The (001) surface of BiPt₂SbY₂ in No. 6 was studied in ML-RPBE, where its RPBE adsorption energy of N equals 0.8 eV.
Within an ML model of the study of adsorption in HSE06+D4 (starting from r²SCAN's structures), the (210) surface of GaIr₃ in No. 223 is found to have a ΔE_H* (HSE06+D4) of -0.8 eV.
The (011) surface of CoScSr in No. 74 was studied in ML-r²SCAN, where its r²SCAN adsorption energy of NH₃ equals -0.8 eV.
Within ML-RPBE, the (221) surface of Ir₇N in No. 225 is found to have a RPBE adsorption energy of C of 1.5 eV.
The (100) surface of In₄Na₂Pt₅Sn₃ in No. 4 was studied in ML-RPBE, where its RPBE adsorption energy of C equals 4.0 eV.
The (0001) surface of MgPd₄Y₃ in No. 166 was studied in ML-RPBE, where its RPBE adsorption energy of H equals -0.3 eV.
Within ML-RPBE, the (100) surface of La₃NTe in No. 62 is found to have a RPBE adsorption energy of O of -3.2 eV.
The (100) surface of AgLiPt₂ in No. 225 was studied in ML-RPBE, where its DFT-RPBE CO adsorption energy equals -1.7 eV.
The (132) surface of RuScV in No. 63 was studied in ML-r²SCAN, where its H adsorption energy (r2SCAN) equals -1.2 eV.
The (001) surface of LaSr₄ in No. 139 was studied in ML-RPBE, where its RPBE adsorption energy of H equals -0.6 eV.
Within ML-r²SCAN, the (001) surface of C₄ScTa₄ in No. 87 is found to have a C adsorption energy (r2SCAN) of 0.2 eV.
The (001) surface of Ir₄La₃Mg₇ in No. 12 was studied in ML-RPBE, where its RPBE adsorption energy of Cl equals -2.3 eV.
Within ML-r²SCAN, the (110) surface of As₂Li₃Pd₃ in No. 199 is found to have a S adsorption energy (r2SCAN) of -1.4 eV.
Within ML-r²SCAN, the (001) surface of Ca₃MgO₄ in No. 8 is found to have a r²SCAN adsorption energy of OH of 0.8 eV.
Within ML-RPBE, the (101̄1) surface of Ga₆Ni₉PtTa₈Zn₃ in No. 162 is found to have a RPBE adsorption energy of H of -0.7 eV.
The (201̄) surface of Cr₂Ge₂Ni in No. 12 was studied in an ML model of the study of adsorption in HSE06 (starting from r²SCAN's structures), where its ΔE_O* (HSE06) equals 0.1 eV.
The (010) surface of OsRuS₂Te₂ in No. 7 was studied in ML-RPBE, where its RPBE adsorption energy of C equals 3.1 eV.
Within an ML model of the study of adsorption in HSE06+D4 (starting from r²SCAN's structures), the (110) surface of Au₂HfTa in No. 225 is found to have a ΔE_Cl* (HSE06+D4) of -2.5 eV.
The (112̄0) surface of BO₄Te₂ in No. 166 was studied in an ML model of the study of adsorption in HSE06+D4 (starting from r²SCAN+rVV10's structures), where its ΔE_S* (HSE06+D4) equals 0.1 eV.
Within ML-r²SCAN, the (001) surface of RhGe2Au2 in P4/nmm is found to have a Cl adsorption energy (r2SCAN) of -0.3 eV.
The (011̄8) surface of Hf₂N₄Ti₃Zn₂ in No. 166 was studied in ML-r²SCAN, where its r²SCAN adsorption energy of CO equals -2.1 eV.
The (202̄1) surface of AsNb₆S₆Se in No. 174 was studied in ML-r²SCAN, where its r²SCAN adsorption energy of OH equals -1.8 eV.
Within an ML model of the study of adsorption in HSE06+D4 (starting from r²SCAN+rVV10's structures), the (011) surface of Cu₂Mo in No. 10 is found to have an adsorption energy E_ads of CO calculated using HSE06 with the D4 dispersion correction of -1.9 eV.
Within ML-r²SCAN, the (101̄1) surface of Mg₃Pd₄Sn₂ in No. 164 is found to have a H adsorption energy (r2SCAN) of -0.3 eV.
Within an ML model of the study of adsorption in HSE06 (starting from r²SCAN's structures), the (211) surface of Cu₂Hf₃ in No. 127 is found to have a ΔE_H* (HSE06) of -1.2 eV.
Within ML-r²SCAN, the (110) surface of Co₄Ga₄Ni₂VZn in No. 229 is found to have a H adsorption energy (r2SCAN) of -0.7 eV.
The (11-23) surface of Hf3O in R-3c was studied in an ML model of the study of adsorption in HSE06+D4 (starting from r²SCAN's structures), where its ΔE_H* (HSE06+D4) equals -1.5 eV.
Within ML-r²SCAN, the (0001) surface of BiSe₂Si in No. 166 is found to have a r²SCAN adsorption energy of CO of -0.1 eV.
The (011) surface of Ge₅Ir₃Pt₄Ti₂ in No. 62 was studied in ML-r²SCAN, where its H adsorption energy (r2SCAN) equals -0.7 eV.
The (210) surface of Mn3Al3Fe2Co3O15 in P4122 was studied in an ML model of the study of adsorption in HSE06+D4 (starting from r²SCAN's structures), where its ΔE_H* (HSE06+D4) equals -1.5 eV.
The (0001) surface of Ga₃Y in No. 194 was studied in an ML model of the study of adsorption in HSE06+D4 (starting from r²SCAN's structures), where its adsorption energy E_ads of CO calculated using HSE06 with the D4 dispersion correction equals -1.0 eV.
Within an ML model of the study of adsorption in HSE06+D4 (starting from r²SCAN's structures), the (013) surface of NdScO₃ (neodymium scandate) in No. 74 is found to have a ΔE_F* (HSE06+D4) of 0.1 eV.